Neural-network predictions (not first-principles results)

## ordered Mg0.25Zn0.75S (space group Pm)
ML-DFT-r2SCAN results
hole effective mass including the polaron correction: 1.4 mₑ

## SiBAs2S8 (space group I222)
ML-r2SCAN+rVV10 and r2SCAN results
hole effective mass including the polaron correction: 2.8 mₑ